Estimates for ideal, clean interfaces

Formula  Theory  Remark  Work of separation [J/m^2]
Fd-3m LaPt2(110) on Cmcm TaB(010)  estimated r²SCAN+rVV10  -  4.17
Cmcm YGe3(010) on F-43m CdS(110)  estimated r²SCAN+rVV10  this method failed a lab check: work of separation  1.43
AgCoO2(0001) [P6_3/mmc]/MoS2(0001) [P6_3/mmc] stack  estimated r²SCAN+rVV10  -  1.2
I4/mcm V5Si3(100) on Fdd2 Ag2O3(010)  estimated r²SCAN+rVV10  this method failed a lab check: work of separation  8.21
Ti5Te4(110) [I4/m]/FePt(101) [P4/mmm] stack  estimated r²SCAN+rVV10  -  1.78
Bi(0001) [R-3m]/NiGe(101) [Pnma] stack  estimated r²SCAN+rVV10  -  1.13
Pbcn W2C(101) on R-3m PdCoO2(01-12)  estimated r²SCAN+rVV10  -  3.14
R-3m MgCN2(01-12) on P63mc AlN(10-10)  estimated r²SCAN+rVV10  -  1.95